Estimated by a model fitted to DFT

Within ML-HSE06, hafnium replacing a gallium atom beside chlorine substituting for nitrogen in wurtzite GaN is found to have a pair binding energy for a Fermi level at the valence band's top of -1.14 eV.

S in place of one O atom next to Te on the O site in tetragonal rutile SnO2 was studied in estimated HSE06, where its reaction energy gain for S_O(0) + Te_O(0) → S_O–Te_O(0) equals 0.47 eV.

Within ML-predicted HSE06, interstitial H next to interstitial Mn in Si-I is found to have a neutral-state association energy of 2.22 eV.

Beryllium replacing a hafnium atom paired with a Zr_Hf substitution in polar orthorhombic HfO2 was studied in ML-predicted HSE06, where its E_B (neutral) equals 0.19 eV.

A nearest-neighbor pair of an extra, interstitial Cl atom and a V_Ge vacancy in germanium was studied in estimated HSE06, where its binding energy in the neutral charge state equals 2.54 eV.

Within surrogate HSE06, Ta substituting for Zr beside Ca replacing a Hf atom in HfZrO4 [Pc] (an ordered alloy) is found to have a binding energy (attraction positive) for Ca_Hf(-2) + Ta_Zr(0) → Ca_Hf–Ta_Zr(-2) of 0.14 eV.

The C_O-Cu_i pair in monoclinic ZrO2 was studied in ML-HSE06, where its fixed-charge binding energy (q = +7) equals -0.23 eV.

Within surrogate HSE06, the first-neighbour pair formed by the Ni interstitial and Li substituting for In in bixbyite In2O3 [Ia-3] is found to have a binding energy when E_F lies at the conduction band's bottom of 2.35 eV.

The Ba_Mo-Na_Mo complex in 2H-MoS2 [P63/mmc] was studied in estimated HSE06, where its binding energy (positive if they attract) (Ba_Mo(0) + Na_Mo(-1) → Ba_Mo–Na_Mo(-1)) equals 2.11 eV.

The Cl_O-La_Ga pair in beta-Ga2O3 [C2/m] was studied in ML-estimated HSE06, where its binding energy of the pair in charge state +1 equals 0 eV.

Within ML-estimated HSE06, a complex of a Cu atom occupying an Y site and an extra, interstitial Mn atom in bixbyite Y2O3 is found to have an energy released by the reaction Cu_Y(-2) + Mn_i(+2) → Cu_Y–Mn_i(0) of 2.51 eV.

A complex of the Al vacancy and a N interstitial in wurtzite AlN was studied in estimated HSE06, where its charge-neutral pair binding energy equals 4.38 eV.